# Estimates from a network trained on simulations for possibly hypothetical materials (not first-principles results)

* C18H26Nb4N6O14 in P-1: ML-r²SCAN+rVV10 effective mass (holes) 8.0 m_0
* Mn2SiGeO6 in P21: ML-r²SCAN+U predicted bandgap energy 2.43 eV
* trigonal Ga2Al4O9 in P-3c1, no. 165, (11-22) face: ML-r2SCAN meta-GGA surface energy per unit area 2.00 J/m2
* glassy Si-Nb-O (cation ratio Si:Nb = 90:10): ML-r²SCAN+rVV10 (remark: a learned potential made the glass) Young's modulus 63 GPa